Estimates for ideal, clean interfaces

compound, functional, remark, work of separation [J/m²]
YPt₂ (110) with an IrO₂ (100) overlayer, ML-r²SCAN+rVV10, -, 3.84
Pm-3m TmIn3(110) on Fm-3m RbI(110), ML-r²SCAN+rVV10, this method failed a lab check: work of separation, 0.49